* tetragonal tin(110) on tetragonal copper aluminum diselenide (110), fit 4: ML-r2SCAN+rVV10 with HSE06 band edges (remark: this method failed a lab check) Schottky barrier height for electrons 1.22 eV
* ordered Rb$_{0.5}$K$_{0.5}$TaO$_3$ [R3m, #160]: ML-r2SCAN0 (remark: without LO-TO splitting) maximum zone-center phonon frequency (no LO-TO splitting) 889 cm⁻¹